Machine-learning estimates, not calculations

| crystal | theory | remark | work of separation [J/m²] |
|---|---|---|---|
| cubic Ge(111) on a cubic K2Se(111) substrate | ML-predicted r2SCAN+rVV10 | - | 0.4 |
| In(101) on Mo-ended Mo3Si(001) (A15 structure) | ML-predicted r2SCAN+rVV10 | this method has passed no lab check, and failed one on pairs that react | 2.5 |
| I4/m Nb5Te4(100) on Cc Cu2SiS3(010) | ML-predicted r2SCAN+rVV10 | this method failed a lab check: work of separation | 0.6 |
| β-Mn-type Mo3Al2C(100) on a CsCl-type HoRh(110) substrate | ML-predicted r2SCAN+rVV10 | - | 3.4 |
| tetragonal BiOF(001) on an orthorhombic Rh2O3(100) substrate | ML-predicted r2SCAN+rVV10 | - | 1.6 |
| cubic FeCo(110) on a tetragonal Nb5Si3(100) substrate | ML-predicted r2SCAN+rVV10 | - | 4.1 |
| β-DyH2(110) on a Fe2P-type Pd2Si(10-10) substrate | ML-predicted r2SCAN+rVV10 | - | 2.4 |
| monoclinic PbTi3O7(001) on a rhombohedral AgInO2(11-20) substrate | ML-predicted r2SCAN+rVV10 | - | 1 |
| tetragonal Hf3Ge(110) on a cubic Si(110) substrate | ML-predicted r2SCAN+rVV10 | this method failed a lab check: work of separation | 3.9 |
| delafossite PtCoO2(11-20) on a rhombohedral RbHoSe2(10-14) substrate | ML-predicted r2SCAN+rVV10 | this method failed a lab check: work of separation | 1.2 |
| Sb(0001)/Si-terminated V3Si(111) (A15 structure) interface | ML-predicted r2SCAN+rVV10 | this method has passed no lab check, and failed one on pairs that react | 1.5 |
| NaCl-type InTe(100) on an ε-Ni3N(10-11) substrate | ML-predicted r2SCAN+rVV10 | - | 2.5 |
| cubic TiN(100) on a hexagonal Cd(0001) substrate | ML-predicted r2SCAN+rVV10 | - | 0.9 |
| hexagonal MoSe2(0001) on an orthorhombic CsO(010) substrate | ML-predicted r2SCAN+rVV10 | - | 0.4 |
| hexagonal Ta5N6(0001) on a CsCl-type TbMg(111) substrate | ML-predicted r2SCAN+rVV10 | - | 3.5 |
| P63/mmc WS2(0001) on Pm-3m BaSnO3(110) | ML-predicted r2SCAN+rVV10 | - | 0.4 |